Properties predicted by machine learning for known or invented materials

[ML-r2SCAN with HSE06's shift] Ge30As42Te28 glass (remark: a learned potential made the glass; this method failed a lab check): predicted E_Tauc = 0.53 eV
[ML-HSE06] CdHfP2 [I-42d, No. 122], carbon dopant on a phosphorus site (CP) (remark: further charges may be stable): acceptor level (-/0) above E_v = 0.19 eV
[ML-r2SCAN+rVV10] Zn0.62Al0.38O0.836N0.236 glass (remark: a learned potential made the glass): formation energy per atom = -1.90 eV/atom
[ML-r2SCAN] Pd2B on AlAs(001): interfacial energy = 0.57 J/m2
[ML-r2SCAN] solid solution of tin in copper at a temperature of 400 K: grain boundary segregation free energy = -0.63 eV
[ML-HSE06] (011) CaYCuS3 surface [Cmcm, No. 63], from the bulk band edges: IP = 6.37 eV
[an ML model of the study of adsorption in HSE06 (starting from r2SCAN's structures)] (20-1) Pd5Ge surface [C2/m, No. 12]: energy of hydrogen adsorption with the Heyd–Scuseria–Ernzerhof (HSE06) functional = -0.61 eV
[ML-r2SCAN] Ac3AsTe3 [R3c], (11-20) surface: IP = 4.80 eV
[ML-HSE06] CoTcSb2O6 [C2/c, No. 15]: ε_∞ = 5.71
[ML-r2SCAN+rVV10] In(101) on ThO2(111) (fluorite structure) (remark: this method failed a lab check): reversible work per unit area to separate the interface into two free surfaces = 0.57 J/m2
[ML-r2SCAN] Li18PtTa17O36 [P3m1, No. 156]: E_f = -2.53 eV/atom
[ML-r2SCAN+rVV10] Cu2Mg(CN)4·3H2O [P-1, No. 2]: effective hole mass = 5.2 mₑ
[ML-r2SCAN] (001) InSb3O6 surface [C2, No. 5]: IP = 5.66 eV
[ML-r2SCAN] Ca3C2O6(OH)2·2H2O [Cc, No. 9]: effective mass of electrons = 0.76 mₑ
[ML-r2SCAN] KGaGe2P4 [I-42m], (102) surface: IP = 4.38 eV
[ML-HSE06 with spin–orbit coupling] Zn0.375Cd0.625Se–In0.875Ga0.125As heterointerface, coherently strained to (110)-oriented InAs (remark: this method failed a lab check): conduction band offset ΔE_c (positive if lower in Zn0.375Cd0.625Se) = -0.38 eV
[ML-HSE06] Ca2ZnF6 [Cmce, No. 64]: ε_∞ = 2.17
[ML-r2SCAN] interface between largely disordered Y3Pt and a-HfO2 (remark: a learned potential made the glass; this method failed a lab check): effective gate work function φ_m,eff = 3.34 eV
[ML-r2SCAN+rVV10] rhombohedral Ga2O3(01-12)/c-BN(110) stack (remark: this method failed a lab check): work per unit area to separate the interface into two free surfaces = 1.89 J/m2
[ML-r2SCAN] Cu2SrSiSe4 [Pmn21], neutral Si vacancy, Si-rich: E_f = 3.05 eV
[ML-r2SCAN with HSE06 band edges] PdAs2 on InGaAs2(110) (remark: this method failed a lab check): electron barrier height = 0.11 eV
[ML-r2SCAN] Hf3Mg2Al [P4/mmm, No. 123]: E_f = -0.06 eV/atom
[ML-r2SCAN with hybrid band edges] a-Hf0.8Al0.2O1.9/SiGe3 (remark: a learned potential made the glass; this method failed a lab check): conduction band offset (Hf0.8Al0.2O1.9 minus SiGe3) = 2.44 eV
[ML-RPBE] (010) Cr3GeC surface [Cmcm, No. 63]: RPBE ΔE_ads(*H) = -0.34 eV